Calculated results with some random noise added

compound, case, theory, binding energy (positive if they attract) (v_O(+2) + v_O(+2) → v_O–v_O(+4)) [eV]
rhombohedral lanthanum aluminate, oxygen divacancy, approximate HSE06, -0.27